{"compound": "BaV(AcO3)2", "space_group": "R-3", "method": "ML-HSE", "high-frequency dielectric constant": 4.38}
{"compound": "Cu1 Lu2 Te4", "space_group": "P2₁", "method": "ML-r²SCAN+rVV10", "predicted band gap [eV]": 0.00}
{"compound": "In7 Np1 O8 V1", "space_group": "F4̄3m", "method": "ML-HSE", "high-frequency dielectric constant": 7.51}
{"compound": "Ag18 Ba5 C2 Mn2 Sn6", "space_group": "P4mm", "method": "ML-r²SCAN", "unscreened plasma frequency [eV]": 3.03}
{"compound": "olivine-type Mg₂SnS₄(410) surface", "method": "ML-r²SCAN+rVV10", "γ_surf [J/m²]": 0.66}
{"compound": "Fr2 K1 Nb1 Te4", "space_group": "I4̄2m", "method": "ML-r²SCAN and r²SCAN+rVV10", "static dielectric constant ε0": 7.7}
{"compound": "Ir₃Cd/a-HfSiO₄", "method": "ML-r²SCAN", "remark": "a learned potential made the glass", "unrelaxed work of adhesion [J/m²]": 0.72}
{"compound": "Cu3 Re4 Si1(001) surface", "space_group": "I4/mmm", "method": "ML-r²SCAN", "WF [eV]": 4.52}
{"compound": "Bi4 Cs6 O9", "space_group": "P1̄", "method": "ML-r²SCAN", "bulk modulus B [GPa]": 19.1}
{"compound": "PtTe in bilayer form", "method": "ML-r²SCAN+rVV10", "remark": "this method failed a lab check", "work of separation [J/m²]": 0.712}
{"compound": "Cs1 Nb1 S4 Sr1", "space_group": "P2₁/m", "method": "ML-r²SCAN+rVV10", "conduction-band effective mass [m_0]": 1.54}
{"compound": "K₂Te(111)/SrGd₂O₄(100) interface", "method": "ML-r²SCAN+rVV10 with HSE06 band edges", "remark": "4f levels left out", "barrier height for holes going from K₂Te to SrGd₂O₄ [eV]": 1.17}
{"compound": "Ca3 Cu1 N2 S1", "space_group": "P4/mmm", "method": "ML-r²SCAN", "predicted band gap [eV]": 0.00}
{"compound": "O3 S3 Sb4", "space_group": "Pmc2₁", "system": "interstitial nitrogen atom (Nᵢ)", "method": "an ML model of the study of a defect (r²SCAN+rVV10, against HSE06's band edges)", "remark": "further charges may be stable", "defect formation energy (DFE) with EF at the center of the band gap, under defect-favoring growth conditions [eV]": 2.89}
{"compound": "LiFeSe2", "space_group": "Pna21", "system": "(210) surface, from the bulk band edges", "method": "ML-HSE", "ionization energy [eV]": 6.67}
{"compound": "H1 O6 P1 Te1", "space_group": "Ima2", "method": "ML-HSE", "predicted band gap [eV]": 4.54}
{"compound": "As1 Cu1 O6 Ta1", "space_group": "C2/c", "method": "ML-r²SCAN", "shear modulus G [GPa]": 55}
{"compound": "Ba3 Ir4 Sn4", "space_group": "I4̄3m", "method": "ML-r²SCAN", "shear modulus G [GPa]": 39.3}
{"compound": "Ag3 P1 S4", "space_group": "Pmn2₁", "system": "strontium substitutional on silver (Sr_Ag), in the growth regime where the defect forms most readily", "method": "ML-r²SCAN with HSE06 band edges", "remark": "further charges may be stable", "formation energy ΔEf with the Fermi level at the center of the bandgap [eV]": 1.36}
{"compound": "Cu2 Fe1 Mn1 O4(100) surface", "space_group": "P1̄", "system": "from the bulk band edges", "method": "ML-r²SCAN+U", "ionization energy [eV]": 5.04}
{"compound": "ZnIn17Al18P36", "space_group": "Pm", "system": "(100) surface", "method": "ML-r²SCAN", "γ_surf [J/m²]": 0.92}
{"compound": "Ga2 Ni5 Zn6(110) surface", "space_group": "I4̄3m", "method": "ML-r²SCAN", "WF [eV]": 4.52}
{"compound": "ordered Na₀.₅Li₀.₅BeF₃", "space_group": "R3̄m", "method": "ML-r²SCAN, quasi-harmonic to first order", "r²SCAN orientation-averaged coefficient of linear thermal expansion at 300 K [ppm/°C]": 24.5}
{"compound": "rhombohedral Al₂O₃(112̄3)/BiOF(001) interface", "method": "ML-r²SCAN+rVV10 with HSE06 band edges", "barrier height for holes going from Al₂O₃ to BiOF [eV]": 0.65}
{"compound": "1L BiOCl in contact with Zr(0001)", "method": "ML-r²SCAN+rVV10 with HSE06 band edges", "remark": "this method failed a lab check", "electron barrier height [eV]": 0.60}
{"compound": "F6 Ge1 Te2 Zn3(301̄) surface", "space_group": "C2", "system": "from the bulk band edges", "method": "ML-r²SCAN", "ionization energy [eV]": 6.46}
{"compound": "amorphous Sb92La8 oxide", "method": "an ML model of a learned potential", "mass density [g/cc]": 4.57}
{"compound": "Ni₂Si(001) on top of BeSe(110)", "method": "ML-r²SCAN+rVV10 with HSE06 band edges", "remark": "this method failed a lab check", "electron barrier height [eV]": 1.68}
{"compound": "Cu2 O4 Sb1 Tl1", "space_group": "Ama2", "method": "ML-r²SCAN", "electronic dielectric permittivity εel (r2SCAN meta-GGA)": 5.54}
{"compound": "Ca3 Mg3 Ni6 O16 Pt2", "space_group": "P2₁/c", "method": "ML-r²SCAN+U", "predicted band gap [eV]": 2.43}
{"compound": "As4 Mg3 Sb2", "space_group": "C2/c", "method": "ML-r²SCAN+rVV10", "conduction-band effective mass [m_0]": 0.30}
{"compound": "Am2 O2 S1(101̄0) surface", "space_group": "P3̄m1", "method": "ML-r²SCAN+rVV10", "γ_surf [J/m²]": 1.22}